Y3Co2O7 in Cmc21 | ML-DFT-r2SCAN | density: 5.82 g/cm³
Sr<sub>3</sub>V<sub>2</sub>Si<sub>4</sub>O<sub>14</sub> in C2/c, No. 15 | ML-r2SCAN+U | density: 4.05 g/cm³